PbTi0.25Ge0.75O3–PbTiO3 heterointerface on a (001) KNbO3 substrate by an ML model of a dielectric-dependent hybrid + SOC (remark: this method failed a lab check) → electron barrier from PbTi0.25Ge0.75O3 into PbTiO3 0.1 eV
LaSc0.25In0.75O3–La0.5Bi0.5LuO3 heterointerface on a (001) Ba0.5Sr0.5ZrO3 substrate by an ML model of a dielectric-dependent hybrid + SOC (remark: this method failed a lab check) → electron barrier from LaSc0.25In0.75O3 into La0.5Bi0.5LuO3 -0.6 eV
BaTiO3–KNbS3 heterointerface on a (001) KTaO3 substrate by an ML model of a dielectric-dependent hybrid + SOC (remark: this method failed a lab check) → electron barrier from BaTiO3 into KNbS3 -0.6 eV
SrSn0.25Ti0.75O3–Ba0.5Pb0.5TiO3 heterointerface on a (001) Ba0.5Sr0.5Sn0.25Ge0.75O3 substrate by an ML model of a dielectric-dependent hybrid + SOC (remark: this method failed a lab check) → electron barrier from SrSn0.25Ti0.75O3 into Ba0.5Pb0.5TiO3 -0.3 eV
CaTiO3–CaZr0.5Ti0.5O3 heterointerface on a (001) K0.5Na0.5TaO3 substrate by an ML model of a dielectric-dependent hybrid + SOC (remark: this method failed a lab check) → electron barrier from CaTiO3 into CaZr0.5Ti0.5O3 0.7 eV
PbZrO3–Sr0.5Pb0.5TiO3 heterointerface on a (001) BiInO3 substrate by an ML model of a dielectric-dependent hybrid + SOC (remark: this method failed a lab check) → electron barrier from PbZrO3 into Sr0.5Pb0.5TiO3 -0.9 eV
KTa0.5Sb0.5O3–KTaO3 heterointerface on a (001) SrZrO3 substrate by an ML model of a dielectric-dependent hybrid + SOC (remark: this method failed a lab check) → electron barrier from KTa0.5Sb0.5O3 into KTaO3 -0.6 eV
β-AlGaO3/β-Al0.75Ga1.25O3 on β-Al0.5In0.5GaO3(010) by an ML model of a dielectric-dependent hybrid + SOC (remark: this method failed a lab check) → electron barrier from β-AlGaO3 into β-Al0.75Ga1.25O3 -0.3 eV
β-Al0.25In0.25Ga1.5O3–β-Al1.5In0.25Ga0.25O3 heterointerface on a (001) β-Al0.75In0.5Ga0.75O3 substrate by an ML model of a dielectric-dependent hybrid + SOC (remark: this method failed a lab check) → electron barrier from β-Al0.25In0.25Ga1.5O3 into β-Al1.5In0.25Ga0.25O3 0.8 eV
PbSnO3–La0.5Y0.5LuO3 heterointerface on a (001) BaSnO3 substrate by an ML model of a dielectric-dependent hybrid + SOC (remark: this method failed a lab check) → electron barrier from PbSnO3 into La0.5Y0.5LuO3 3.4 eV
PbZrO3/LaInO3 on SrZrO3(001) by an ML model of a dielectric-dependent hybrid + SOC (remark: this method failed a lab check) → electron barrier from PbZrO3 into LaInO3 0.7 eV
K0.5Ag0.5SbO3–LaSc0.25Lu0.75O3 heterointerface on a (001) Sr0.5Pb0.5SnO3 substrate by an ML model of a dielectric-dependent hybrid + SOC (remark: this method failed a lab check) → electron barrier from K0.5Ag0.5SbO3 into LaSc0.25Lu0.75O3 3.9 eV